Estimates, from a fitted model

# ML-estimated enthalpy of formation ΔH_f [eV/atom]; ML-estimated volume per atom [Å³]
AcSO is -2.98 21
ThSb2O7 is -2.34 13.3
U0.52Ti2.48O6 is -3.36 11.3
U0.6Sc0.4Ga2 is -0.52 19.6
NpCrO is -1.81 14.5
Pr2Th3Si6O21 is -3.59 13.2
PoPd is -0.31 23
U1.2GeH4W0.8O10 is -2.03 12.7
PuC is -0.37 16.2
AuU is -0.36 22
PuMg2 is -0.11 26
UGa4 is -0.35 19.2
U4Sb3 is -0.62 27
O6PaPrSr2 is -3.57 15.8
Zn5Pu (P6/mmm, No. 191) is -0.28 17.5
Ti2Np is -0.05 19.4